These calculated values have been blurred a little, so none is exact.

With exchange and correlation described by approximate HSE06, the metastable transition level below conduction band (+2/+1) for a complex of an O atom occupying a C lattice site and the O interstitial (O_C–Oᵢ) in 4H-CSi is 1.46 eV.
If you need the metastable transition level below conduction band (0/-1) for Ge on La's site next to Y on La's site in hexagonal La2O3 (P-3m1) (remark: Ge_La–Y_La(-1) has rearranged away from the named sites; the host may rearrange around Ge_La–Y_La(-1)), approximate HSE06 gives 2.74 eV.
For a system consisting of a complex of a F atom occupying an O lattice site and a P atom occupying a Si lattice site (F_O–P_Si) in tetragonal O₄SiZr (No. 141), the approximate HSE06 metastable transition level below conduction band (+1/0) is 2.64 eV.
Note that the approximate HSE06 metastable transition level below conduction band (+2/+1) for a complex of an O atom occupying a N lattice site and the H interstitial (O_N–Hᵢ) in cubic BN (No. 216) is 3.02 eV.
In the case of a complex of a La atom occupying a Sr lattice site and a Mg atom occupying a Ti lattice site (La_Sr–Mg_Ti) in antiferrodistortive O₃SrTi (remark: sensitive to the host's soft mode; the perfect host can distort, which the reference lacks; the host may rearrange around La_Sr–Mg_Ti(+1)), the metastable transition level below conduction band (+1/0) from approximate HSE06 is about 2.52 eV.
Approximate HSE06 | a complex of an O atom occupying a N lattice site and a N interstitial (O_N–Nᵢ) in wurtzite AlN (No. 186) | metastable transition level below conduction band (0/-1) | about 1.90 eV
With the approximate HSE06 functional, the metastable transition level below conduction band (+1/0) for a complex of a P atom occupying a C lattice site and the H interstitial (P_C–Hᵢ) in 4H-CSi works out to 2.1 eV.
The table lists the approximate HSE06 metastable transition level below conduction band (+2/+1) for a complex of a Zr atom occupying an Al lattice site and the H interstitial (Zr_Al–Hᵢ) in w-AlN as 1.98 eV.
Based on approximate HSE06, the metastable transition level below conduction band (0/-1) for O on F's site next to interstitial H in CaF2 (Fm-3m) is estimated at about -0.16 eV.
Next is a complex of the O interstitial and the O interstitial (Oᵢ–Oᵢ) in 4H-CSi (No. 186) (remark: O_i–O_i(+2) can rearrange into a lower defect), where approximate HSE06 puts the metastable transition level below conduction band (+2/+1) at about 2.35 eV.
In approximate HSE06, the metastable transition level below conduction band (+4/+3) associated with N on O's site next to Y on Zr's site in ZrSiO4 (I41/amd) (remark: N_O–Y_Zr(+4) may not be converged; the host may rearrange around N_O–Y_Zr(+4)) is about 4.66 eV.
Applied to a complex of a C atom occupying an O lattice site and a Zr atom occupying a Hf lattice site (C_O–Zr_Hf) in monoclinic HfO₂ (No. 14), approximate HSE06 gives the metastable transition level below conduction band (+1/0) as about 2.53 eV.
For a complex of an O interstitial and an O interstitial (Oᵢ–Oᵢ) in β-Ga₂O₃ (No. 12), the metastable transition level below conduction band (-1/-2) at the approximate HSE06 level of theory is 1.68 eV.
For a complex of a Na atom occupying a Zn lattice site and a Na atom occupying a Zn lattice site (Na_Zn–Na_Zn) in zincblende SZn, the metastable transition level below conduction band (0/-1) expected from approximate HSE06 is about 1.8 eV.
